Values estimated by a neural network for real and hypothetical materials (not calculations):

Compound & Method & Remark & Modulus of elasticity [GPa] \\
\hline
amorphous 54GeO$_{2}$–32SiO$_{2}$–14ZrO$_{2}$ (mol%) & ML-r2SCAN+rVV10 & a learned potential made the glass & 55 \\
amorphous Hf57Fe43 oxide & ML-r2SCAN+rVV10 & a learned potential made the glass & 127 \\
amorphous Al59Co41 oxide & ML-r2SCAN+rVV10 & a learned potential made the glass & 142 \\
amorphous In$_{43}$Se$_{29}$Te$_{28}$ & ML-r2SCAN+rVV10 & a learned potential made the glass & 32.0 \\
amorphous Fe82Y6Co7C5 & ML-r2SCAN & a learned potential made the glass; the modulus is about 15% above a fully relaxed glass's & 128 \\
amorphous In$_{10}$Ge$_{10}$Se$_{80}$ & ML-r2SCAN+rVV10 & a learned potential made the glass & 16.5 \\
amorphous Si46Zr30Al24 oxide & ML-r2SCAN+rVV10 & a learned potential made the glass & 91 \\
amorphous As$_{30}$Ge$_{16}$Sb$_{16}$Se$_{38}$ & ML-r2SCAN+rVV10 & a learned potential made the glass & 23.6 \\
amorphous 71SiO$_{2}$–21.9Y$_{2}$O$_{3}$–7.1Na$_{2}$O (mol%) & ML-r2SCAN+rVV10 & a learned potential made the glass & 79 \\
amorphous Mg49B14Ti22Zr15 & ML-r2SCAN & a learned potential made the glass; the modulus is about 15% above a fully relaxed glass's & 64 \\
amorphous 37Ga$_{2}$O$_{3}$–63ZrO$_{2}$ (mol%) & ML-r2SCAN+rVV10 & a learned potential made the glass & 125 \\
amorphous Al$_{0.58}$Si$_{0.42}$O$_{0.891}$N$_{0.546}$ & ML-r2SCAN+rVV10 & a learned potential made the glass & 171 \\
amorphous 62TeO$_{2}$–38HfO$_{2}$ (mol%) & ML-r2SCAN+rVV10 & a learned potential made the glass & 62 \\
amorphous Ni$_{55}$Al$_{30}$B$_{12}$Si$_{3}$ & ML-r2SCAN & a learned potential made the glass; the modulus is about 15% above a fully relaxed glass's & 140 \\
amorphous Co$_{81}$B$_{15}$In$_{4}$ & ML-r2SCAN & a learned potential made the glass; the modulus is about 15% above a fully relaxed glass's & 155 \\
amorphous Sb36Te40S24 & ML-r2SCAN+rVV10 & a learned potential made the glass & 20.6 \\
amorphous 32.5In$_{2}$O$_{3}$–47.7ZnO–19.9WO$_{3}$ (mol%) & ML-r2SCAN+rVV10 & a learned potential made the glass & 92 \\
amorphous Mg$_{16}$S$_{36}$Te$_{48}$ & ML-r2SCAN+rVV10 & a learned potential made the glass & 24.0 \\
amorphous Sn82Hf18 oxynitride with 11% N & ML-r2SCAN+rVV10 & a learned potential made the glass & 128 \\
amorphous Sb$_{48}$H$_{44}$C$_{8}$ (density 2.215 g/cm³) & ML-r2SCAN+rVV10 & a learned potential made the glass & 53 \\
amorphous Ge$_{21}$As$_{38}$Se$_{33}$Te$_{8}$ & ML-r2SCAN+rVV10 & a learned potential made the glass & 22.2 \\
amorphous C92B8 at 2.310 g/cm³ & ML-r2SCAN+rVV10 & a learned potential made the glass & 299 \\
amorphous Si$_{51}$Se$_{24}$Sn$_{25}$ & ML-r2SCAN+rVV10 & a learned potential made the glass & 53 \\
amorphous 59CaO–41ZrO$_{2}$ (mol%) & ML-r2SCAN+rVV10 & a learned potential made the glass & 93 \\